At the ML-r2SCAN with HSE06 band edges level, substitutional F on the O site in MoMgO₄ (space group P2₁/c) (remark: further charges may be stable) shows a transition level above valence band (+1/0) of 3.67 eV.